Estimated by a model fitted to DFT

Crystal  Symmetry  Case  Method  Result
4H-SiC  P63mc  nearest-neighbour configuration of substitutional Lu on the C site and C at an interstitial site  ML-HSE06  pair binding energy (Lu_C(-1) + C_i(-1) → Lu_C–C_i(-2)) 0.97 eV
zinc-blende ZnSe  -  complex of Ca in place of one Zn atom and a Co interstitial  ML-estimated HSE06  binding energy (positive if they attract) (Fermi level at the conduction band's bottom) 0.13 eV
monoclinic HfO2  P21/c  La on Hf's site next to Mo on Hf's site  surrogate HSE06  pair binding energy at total charge +2 0.29 eV
α-quartz SiO2  -  Al-on-Si substitution next to N at a site normally held by O  ML-HSE06  binding energy in the neutral charge state 1.55 eV
wurtzite GaN  -  complex of Co at an interstitial site and a single Si atom replacing Ga at nearest-neighbour separation  surrogate HSE06  binding energy for E_F pinned at the valence band's top -1.21 eV
bulk 2H-MoS2  -  Sc occupying one Mo site and the Sn-on-Mo substitution side by side  ML-estimated HSE06  fixed-charge binding energy for Sc_Mo(-1) + Sn_Mo(0) → Sc_Mo–Sn_Mo(-1) 0.12 eV
theta-Al2O3  -  Mg_Al-Y_Al pair  ML-HSE06  binding energy evaluated at mid-gap 0.05 eV
zinc-blende CdTe  -  complex of one La atom in place of a host Cd atom and the W_Cd substitutional defect at nearest-neighbour separation  surrogate HSE06  stabilization energy of the pair in La_Cd(+1) + W_Cd(+2) → La_Cd–W_Cd(+3) -0.39 eV
monoclinic ZrO2  -  nearest-neighbour configuration of one Li atom in place of a host Zr atom and the Nb-on-Zr substitution  estimated HSE06  binding energy associated with Li_Zr(-3) + Nb_Zr(-1) → Li_Zr–Nb_Zr(-4) -0.47 eV
c-BN  -  Sr on B's site next to interstitial H  ML-HSE06  binding energy in the neutral charge state 5.07 eV
cubic diamond (C)  -  Ge atom occupying a C site paired with a Co_i interstitial  estimated HSE06  binding energy (positive if they attract) (Ge_C(0) + Co_i(-1) → Ge_C–Co_i(-1)) 0.69 eV
rhombohedral LaAlO3  -  Mn on La's site next to interstitial Cl  estimated HSE06  binding energy (positive if they attract) (Mn_La(+2) + Cl_i(+1) → Mn_La–Cl_i(+3)) 0.73 eV
germanium  -  nearest-neighbor pair of interstitial N and a vacancy on the Ge site  ML-predicted HSE06  binding energy of the -2 complex 1.97 eV
zinc-blende SiGe  -  C replacing a Ge atom paired with a P atom occupying a Ge site, an ordered alloy  ML-predicted HSE06  binding energy, neutral complex from neutral partners -0.05 eV
wurtzite ZnO  P63mc  tin at a zinc site beside a S_O substitution  estimated HSE06  binding energy (positive if they attract) (S_O(0) + Sn_Zn(+1) + e⁻ → S_O–Sn_Zn(0)) -0.01 eV
cubic GaAs  -  Ga-site Al neighboring a vanadium interstitial  surrogate HSE06  binding energy Eb for Al_Ga⁰ + vanadiumᵢ¹⁺ → (Al_Ga–vanadiumᵢ)¹⁺ (> 0 is attractive) 0.12 eV
HfZrO4  Pc  nearest-neighbor pair of a copper atom occupying a hafnium site and arsenic in place of one zirconium atom, an ordered alloy  ML-HSE06  neutral-state association energy 3.53 eV
zinc-blende GaP  -  Y on Ga's site next to interstitial Fe  ML-estimated HSE06  binding energy for Y_Ga(0) + Fe_i(+1) → Y_Ga–Fe_i(+1) 0.18 eV
A-La2O3  -  O monovacancy paired with Ta occupying one La site at nearest-neighbour distance  ML-estimated HSE06  pair binding energy (Ta_La(0) + v_O(0) → Ta_La–v_O(0)) 0.42 eV
β-Ga2O3  C2/m  Zr at a site normally held by Ga directly beside the Zr_Ga substitutional defect  surrogate HSE06  binding energy (positive if they attract) (Fermi level at the conduction band's bottom) -0.31 eV
Si2N2O  Cmc21  B replacing a Si atom paired with Y at a Si site  estimated HSE06  binding energy for E_F pinned at the conduction band's bottom -0.36 eV
InGaZnO4  P2/m  Mg_Ga-Sr_In pair, an ordered alloy  ML-HSE06  binding energy of the neutral pair 0.3 eV
alpha-quartz GeO2  P3121  P on the Ge site paired with a Be_i interstitial  surrogate HSE06  neutral-state association energy 1.59 eV
zinc-blende InP  F-43m  tin on the indium site next to a nickel atom at an interstitial site  ML-estimated HSE06  defect-pair binding energy for Sn_In(+1) + Ni_i(0) → Sn_In–Ni_i(+1) 0.07 eV
2H-AlN  -  Mn on the Al sublattice in the first coordination shell of one Li atom in place of a host Al atom  ML-HSE06  energy lowering upon pairing, Li_Al(-1) + Mn_Al(+1) → Li_Al–Mn_Al(0) 1.38 eV
zinc-blende BAs  -  Sr-on-B substitution paired with Cl at a site normally held by As at nearest-neighbour distance  ML-HSE06  binding energy of the +2 complex 1.49 eV
diamond cubic Si  Fd-3m  single Pt atom replacing Si adjacent to an extra Cu atom between lattice sites  ML-predicted HSE06  association energy for Pt_Si(0) + Cu_i(+1) → Pt_Si–Cu_i(+1) 0.49 eV
In0.5Ga0.5As, with In and Ga in alternate (001) planes (the real alloy is mostly random)  -  Ge_In-N_i pair  ML-estimated HSE06  neutral binding energy 0.9 eV
β-Si3N4  P63/m  complex of a Mg_Si substitution and Nb at a Si site  ML-HSE06  pair binding energy at total charge -3 -0.85 eV
anatase TiO2  I41/amd  Sr on the Ti sublattice and a single P atom replacing O on neighbouring sites  ML-estimated HSE06  energy released by the reaction P_O(-1) + Sr_Ti(-2) → P_O–Sr_Ti(-3) -0.45 eV